Compound & Method & Remark & Result \\
\hline
amorphous ZrO$_2$ with a largely disordered NiTi overlayer & ML-DFT-r2SCAN & a learned potential made the glass & unrelaxed work of adhesion 4.38 J/m^2 \\
Cd0.5Mg0.5Te/MgTe on CdSe0.4375Te0.5625(001) & ML-HSE06 + SOC & this method failed a lab check & band offset VBM(Cd$_{0.5}$Mg$_{0.5}$Te) − VBM(MgTe) 0.41 eV \\